formula; space group; case; method; remark; result
Li₄(OH)₃F; P2₁/m; -; ML-r²SCAN; without LO-TO splitting; highest Γ-point phonon frequency 3759 cm⁻¹
CoCdGe; P4/nmm; (100) face; ML-r²SCAN; -; work function Φ 4.38 eV
KSr₂GaBr₆; R3; -; ML-r²SCAN+rVV10; -; average electron effective mass 1.10 m_0
Dy₃CuGeSe₇; P6₃; antisite Ge on the Dy sublattice, at the allowed chemical potentials that minimize its formation energy; ML-r²SCAN with HSE06 band edges; further charges may be stable; formation energy with the Fermi level at midgap 0.66 eV
Li₄BeF₆; Cc; -; ML-r²SCAN; -; effective hole mass 14.5 m_0
Li₃Zn₂Mg₂La₃S₁₀; P1; (102) face; ML-r²SCAN; -; surface energy per unit area 0.64 J m-2
TiTeCl₄O₁₅; P1̄; 300 K; ML-r²SCAN+rVV10; -; monoisotopic lattice thermal conductivity 1.03 W m-1 K-1
In₅Ga₂Ge₄Ir₃; C2/m; -; ML-r²SCAN, from the Fermi surface; -; ⟨ωp⟩ 3.46 eV
SrCuTiS₃; Cmcm; -; ML-r²SCAN+rVV10; -; effective hole mass 4.2 m_0
Ti₂GeO₅; R3̄m; -; ML-r²SCAN+U; -; effective hole mass 1.27 m_0
melt-quenched amorphous Hf₃₁.₇Zr₆.₅O₃₂.₈N₂₉.₁; -; -; ML-r²SCAN; a learned potential made the glass; dielectric constant κ (static) 25.8
CuMg2GaSe4; I-42m; Zn on Ga's site; ML-HSE; further charges may be stable; trap level Et − Ev (0/−1) 0.29 eV
Li₃AuO₂; P4₂/mnm; -; ML-r²SCAN; without LO-TO splitting; highest Γ-point phonon frequency 694 cm⁻¹
F4̄3m boron arsenide (110)/Fm3̄m rubidium bromide (110) interface; -; -; ML-r²SCAN+rVV10 with HSE06 band edges; -; valence band offset (BAs relative to RbBr) 2.24 eV
CaAg2F4; Cmmm; (010) surface; ML-r²SCAN; -; surface energy per unit area 0.29 J m-2
AsPO₃; P2₁/c; (111) face; ML-r²SCAN+rVV10; -; ionization potential 6.73 eV
BaCdF₄; I4₁/amd; -; ML-r²SCAN; without LO-TO splitting; highest Γ-point phonon frequency 377 cm⁻¹
purple plague/c-BN (110); -; -; ML-r²SCAN with HSE06 band edges; this method failed a lab check; Ec − EF at the interface 2.49 eV
AgIn₂PSe₂; I4̄m2; Sb replacing In; ML-DD-RSH-CAM; further charges may be stable; trap level Et − Ev (+1/0) 0.88 eV
Cu₂HgPbS₄; P2₁/c; -; ML-r²SCAN; -; average linear thermal expansivity at T = 300 K 12.6 ×10⁻⁶ K⁻¹
melt-quenched amorphous Ga-doped GeO₂ (14 cation % Ga); -; -; ML-r²SCAN+rVV10; a learned potential made the glass; mass density 3.74 g/cm^3
ordered Mg₀.₁₂₅Zn₀.₈₇₅O; Cm; Cl replacing O; ML-HSE; further charges may be stable; trap level Et − Ev (+1/0) 2.79 eV
C2/c LiTa₃O₈ (110)/I4/mmm bismuth oxyselenide (103) interface; -; -; ML-r²SCAN+rVV10 with HSE06 band edges; -; valence band offset (LiTa₃O₈ relative to Bi₂O₂Se) -2.73 eV
amorphous As41Sb8Ge9Se30Te12; -; -; an ML model of a learned potential; -; mass density 4.71 g/cm^3
P63/mmc AlTi4N3(0001) on I41/amd ThSiO4(110); -; -; ML-r²SCAN+rVV10 with HSE06 band edges; this method failed a lab check; Ec − EF at the interface 1.73 eV
Ba₅Hf₄S₁₃; I4/mmm; (111) face; ML-r²SCAN+rVV10; -; ionization potential 4.71 eV
Nb2IrB; R-3m; -; ML-GGA-PBEsol; -; shear modulus 101 GPa
TiIn5Ga2; P63/mcm; -; ML-r²SCAN; without LO-TO splitting; highest Γ-point phonon frequency 228 cm⁻¹
V₃Sn/β-Ga₂O₃ (100); -; -; ML-r²SCAN with HSE06 band edges; this method failed a lab check; Ec − EF at the interface 0.39 eV
ordered Mg₀.₇₅Zn₀.₂₅S; I4̄2m; antisite Zn on the Mg sublattice, at the allowed chemical potentials that minimize its formation energy; ML-r²SCAN+rVV10 with HSE06 band edges; further charges may be stable; formation energy with the Fermi level at midgap -0.02 eV
bismuth; Fd3̄m; (310) face; ML-r²SCAN+rVV10; -; surface energy per unit area 0.43 J m-2
MnSi on Ga2AsSb(110); -; -; ML-r²SCAN; -; energy per unit interface area 2.02 J m-2